# Estimates from a network trained on simulations

ML-r²SCAN predicts that Sr4Ga8Co2IrPt3Au4 (#139) has an estimated energy band gap of 0.0 eV.

ML-HSE gives CsAgMnBr4 (#11) an estimated energy band gap of 3.8 eV.

ML-r²SCAN+rVV10 gives non-crystalline 47TiO2–38SnO2–15WO3 (mol%) (remark: a learned potential made the glass) a Young's modulus (Y) of 104 GPa.

ML-r²SCAN predicts that MgAl4GeP6 (#24) has a r2SCAN-BTE orientationally averaged lattice thermal conductivity at 300 K in the isotopically pure limit of 36 W m⁻¹ K⁻¹.

ML-r²SCAN+rVV10 gives P4/nmm WO3 (001) on top of P63/mmc WSe2 (0001) (remark: this method failed a lab check) an ideal work of separation (W_sep) of 0.2 J/m².

ML-r²SCAN+rVV10 with HSE06 band edges predicts that Fd-3m LaRh2 (110) on top of C2/c Ta2O5 (100) (remark: this method failed a lab check) has a φ_Bn of 0.6 eV.

an ML model of a dielectric-dependent hybrid + SOC gives the PbTiO3–Sr0.5Pb0.5Hf0.75Sn0.25O3 heterointerface, pseudomorphic on CaHf0.5Sn0.5O3(001) (remark: this method failed a lab check) a valence band discontinuity ΔE_v (positive if higher in PbTiO3) of 0.3 eV.

ML-r²SCAN gives amorphous Si49Zn34Ti17 oxide (remark: a learned potential made the glass) a static relative permittivity of 8.

ML-r²SCAN, quasi-harmonic to first order gives SrNb2Al (#63) a r²SCAN orientation-averaged coefficient of linear thermal expansion at 300 K of 11 ppm/°C.

ML-HSE06 on a learned potential's paths gives Zn migration by the vacancy mechanism in ZnCH2 (I-42d) (charge: 2, path: the easiest) a migration barrier E_m of 0.7 eV.

ML-r²SCAN+rVV10 gives Ca2Y2HfGe3O13 (#2) a bulk modulus B of 123 GPa.

ML-r²SCAN gives the 4H-SiC (000-1)/BeCu interface an interface energy E_int of 2.0 J/m².